Estimated by a model fitted to DFT

Calculations on a complex of Ag substituting for C and Ge substituting for Si in 4H-SiC (P63mc) with ML-estimated HSE06 (remark: shallow levels aren't counted) yield a ε(+1/0) above the valence band maximum of 0.94 eV.

With ML-predicted HSE06, we obtain for a nearest-neighbor pair of Pt in place of one Si atom and a Pd atom occupying a Si site in c-Si (remark: shallow levels aren't counted) a (+2/+1) level measured from the valence band maximum of 0.06 eV.

With surrogate HSE06, we obtain for substitutional Se on the O site paired with Si on the Hf sublattice at nearest-neighbour distance in HfO2 (Pca21) (remark: shallow levels aren't counted) a charge transition level (0/-2) below the conduction band minimum of 0.8 eV.

With ML-estimated HSE06, we obtain for Na on Si's site next to Sc on Si's site in α-quartz SiO2 a fixed-charge binding energy (q = +1) of 2.3 eV.

With estimated HSE06, we obtain for Re atom at an interstitial site in charge state +2 in In2O3 (Ia-3) (bixbyite) a kinetic barrier to long-range diffusion of 1.57 eV.

Calculations on the C_N-Si_B pair in h-BN (P63/mmc) with surrogate HSE06 (remark: shallow levels aren't counted) yield a +1/0 level relative to the VBM of 0.7 eV.

With ML-predicted HSE06, we obtain for an extra, interstitial F atom beside Mg at a La site in hexagonal La2O3 (remark: shallow levels aren't counted) a transition level above valence band (0/-2) of 1.3 eV.

With surrogate HSE06, we obtain for the 1NN complex of the Se_O substitutional defect with the H_i defect in α-Al2O3 (R-3c) a binding energy of the neutral pair of 0.11 eV.

With surrogate HSE06, we obtain for the Ga-on-Ti substitution directly beside one Sc atom in place of a host Ti atom in rutile TiO2 (remark: shallow levels aren't counted) a position of the 0/-2 level above the VBM of 0.59 eV.

With ML-predicted HSE06, we obtain for the Si_C-V_C pair with charge 0 in C (Fd-3m) (diamond-cubic) a migration barrier of 7.98 eV.

With estimated HSE06, we obtain for a nearest-neighbor pair of a Ga atom at an interstitial site and the N vacancy in alpha-GaN a defect-pair binding energy for v_N(+1) + Ga_i(+1) → v_N–Ga_i(+2) of 2.1 eV.

With ML-HSE06, we obtain for La on Al's site next to Zn on Al's site in 2H-AlN (remark: shallow levels aren't counted) a location of ε(0/-1) above the valence band edge of 1.31 eV.

Calculations on interstitially diffusing Se, q = +4 in GaP (zinc-blende) with ML-predicted r2SCAN yield a rate-limiting migration barrier of 2.05 eV.

Calculations on the -1 state of diffusing As interstitials in Ga2O3 (β-phase) with surrogate r2SCAN yield a long-range migration barrier of 0.49 eV.

With ML-estimated HSE06, we obtain for a nearest-neighbor pair of molybdenum at a silicon site and fluorine in place of one oxygen atom in Si2N2O (Cmc21) (remark: shallow levels aren't counted) a E_C − ε(-2/-3) of 0.28 eV.

With ML-predicted r2SCAN, we obtain for Al in interstitial configuration [0] in zinc-blende ZnSe a migration barrier of 1.01 eV.

With surrogate HSE06, we obtain for N substituting for O next to Zn substituting for Zr in baddeleyite (ZrO2) (remark: shallow levels aren't counted) a +3/+2 level, VBM-referenced of 1.36 eV.

With ML-r2SCAN, we obtain for Ta migration by the interstitial mechanism in BeO (P63mc) (wurtzite, charge +1) an energy barrier for diffusion (excluding formation) of 1.97 eV.

Calculations on a Cr interstitial beside Ga replacing a Zn atom in B4 ZnO with ML-HSE06 yield a binding energy (positive if they attract) (Ga_Zn(+1) + Cr_i(+2) → Ga_Zn–Cr_i(+3)) of -1.06 eV.

Calculations on diffusing Ta interstitials carrying total charge +1 in zinc-blende AlAs with estimated r2SCAN yield an activation energy for migration of 1.74 eV.

With ML-predicted HSE06, we obtain for substitutional Ti on the Y site next to the Li-on-Y substitution in bixbyite Y2O3 a binding energy (positive if they attract) (Li_Y(-2) + Ti_Y(-1) → Li_Y–Ti_Y(-3)) of -0.23 eV.

With ML-predicted HSE06, we obtain for Ga replacing a Zn atom beside Al substituting for In in crystalline InGaZnO4, with Ga and Zn ordered in rows a binding energy (positive if they attract) (Al_In(0) + Ga_Zn(+1) → Al_In–Ga_Zn(+1)) of 0.04 eV.

With surrogate HSE06, we obtain for the W-on-B substitution next to interstitial C in zinc-blende BAs (remark: shallow levels aren't counted) a ε(+3/+2) referenced to the valence band edge of 0.22 eV.

With ML-estimated HSE06, we obtain for the 1NN complex of the Sc-on-Si substitution with C at an interstitial site in beta-Si3N4 (remark: shallow levels aren't counted) a depth of the -1/-2 level below the CBM of 1.68 eV.